Machine-learning estimates for known or invented materials (not first-principles results)

F7 Ge1 K3 in Cm, monoclinic
functional: ML-r2SCAN
remark: without LO-TO splitting
top zone-centre optical mode: 610 1/cm

Ba3 Ca1 F32 La8 in P1, triclinic
functional: ML-PBE0
remark: without LO-TO splitting
top zone-centre optical mode: 440 1/cm

B1 Fe6 W6 in Fd3̄m, cubic
functional: ML-r2SCAN
remark: without LO-TO splitting
top zone-centre optical mode: 569 1/cm

Ca1 Cl1 O3 Ta1 in P1̄, triclinic
functional: ML-r2SCAN+U
remark: without LO-TO splitting
top zone-centre optical mode: 878 1/cm

AsGa2Se4 in Pnn2
functional: ML-r2SCAN+rVV10
remark: without LO-TO splitting
top zone-centre optical mode: 304 1/cm

Ag1 Cd1 In1 S3 in Cm, monoclinic
functional: ML-r2SCAN+rVV10
remark: without LO-TO splitting
top zone-centre optical mode: 336 1/cm

As1 B7 Na4 S14 Se2 in Ibam, orthorhombic
functional: ML-r2SCAN
remark: without LO-TO splitting
top zone-centre optical mode: 908 1/cm

Ba17 Co1 Ge2 La1 O36 Ti6 in I4mm, tetragonal
functional: ML-r2SCAN
remark: without LO-TO splitting
top zone-centre optical mode: 752 1/cm

O11 Sr1 Ta4 in P6₃22, hexagonal
functional: ML-r2SCAN
remark: without LO-TO splitting
top zone-centre optical mode: 923 1/cm

Ca₂H₂₅C₂₂N₅O₁₃ in C2/c, monoclinic
functional: ML-r2SCAN+rVV10
remark: without LO-TO splitting
top zone-centre optical mode: 3598 1/cm

Ag1 Al2 O8 Si2 Tl1 in P1̄, triclinic
functional: ML-r2SCAN
remark: without LO-TO splitting
top zone-centre optical mode: 1130 1/cm

Ca9 Cr6 S4 Se15 in P6₃/m, hexagonal
functional: ML-r2SCAN
remark: without LO-TO splitting
top zone-centre optical mode: 375 1/cm

F6 K1 Na1 Rb1 Zn1 in I4̄m2, tetragonal
functional: ML-r2SCAN
remark: without LO-TO splitting
top zone-centre optical mode: 479 1/cm

Ge3 La4 O24 Sb4 Si1 in P312, trigonal
functional: ML-r2SCAN
remark: without LO-TO splitting
top zone-centre optical mode: 835 1/cm

Mg2Ga2Se4S in P-3m1
functional: ML-r2SCAN
remark: without LO-TO splitting
top zone-centre optical mode: 371 1/cm

Mg4 Nb2 O9 in P2₁/c, monoclinic
functional: ML-r2SCAN
remark: without LO-TO splitting
top zone-centre optical mode: 838 1/cm